Predictions of a model fitted to DFT for known or invented materials (not simulated directly):

| Crystal | Functional | Remark | Formation energy [eV/atom] |
|---|---|---|---|
| amorphous Si70Sr30 oxynitride with 23% N | ML-r²SCAN | a learned potential made the glass | -2.59 |